| crystal | symmetry | functional | total magnetic moment per atom [Bohr magnetons per atom] |
|---|---|---|---|
| Na23TlNb8O32 | Cm, No. 8 | ML-HSE06 | 0.000 |